At the ML-r2SCAN+rVV10 level, W3MoTe6S2 in C2/c, #15 shows a hole mass of 0.8 m_e. According to ML-r2SCAN, WTe3O12 in P2, #3 has a hole mass of 6 m_e. According to ML-r2SCAN+rVV10, Sr2OSe in P4/nmm, #129 has a hole mass of 1.2 m_e. At the ML-r2SCAN level, Li2CuI3 in C2, #5 shows a hole mass of 2.6 m_e. According to ML-r2SCAN, GdSbO4 in P2_1/c, #14 has a hole mass of 5 m_e. At the ML-HSE06 + SOC level, RbRa2NbV2S11 in P21/c shows a hole mass of 3 m_e. According to ML-r2SCAN+rVV10, C7H5Cl2O2Tc in P2_1/m, #11 has a hole mass of 12 m_e. According to ML-r2SCAN+rVV10, K3Ca2CdCl9 in P-3m1, #164 has a hole mass of 2.6 m_e. At the ML-r2SCAN level, RaBe(PO4)F in Cc, #9 shows a hole mass of 8 m_e. According to ML-r2SCAN+rVV10, TlNpBr6 in P-31c, #163 has a hole mass of 2.3 m_e. According to ML-r2SCAN+rVV10, C3H12F3N in P1, #1 has a hole mass of 13 m_e. At the ML-r2SCAN+U level, KI3O8 in Pmm2, #25 shows a hole mass of 2.2 m_e. At the ML-r2SCAN+U level, LaYCr6B8O24 in P21/c shows a hole mass of 12 m_e. According to ML-r2SCAN, Lu3ScTaO8 in C2/c has a hole mass of 4 m_e. At the ML-r2SCAN+U level, RaCo2(AsO4)2 in R-3, #148 shows a hole mass of 10 m_e. According to ML-r2SCAN+U, Ca5Ni4V6O24 in I4_122, #98 has a hole mass of 11 m_e. At the ML-r2SCAN level, LiPaF6 in R-3, #148 shows a hole mass of 7 m_e. At the ML-r2SCAN level, Ac2NHTe in I-4m2 shows a hole mass of 1.0 m_e. According to ML-r2SCAN+U, RbLaFeO3 in P21/m has a hole mass of 8 m_e. At the ML-r2SCAN+U level, Ga2Mn(PO4)2 in P1, #1 shows a hole mass of 15 m_e. At the ML-r2SCAN level, CsTlCdF6 in P312, #149 shows a hole mass of 13 m_e. At the ML-r2SCAN+rVV10 level, Rb3InSb2 in C2/c, #15 shows a hole mass of 1.8 m_e. According to ML-r2SCAN, Ti(CO3)2 in Pa-3, #205 has a hole mass of 5 m_e. At the ML-r2SCAN+rVV10 level, (NCl4)4P2O7 in C2/c, #15 shows a hole mass of 12 m_e.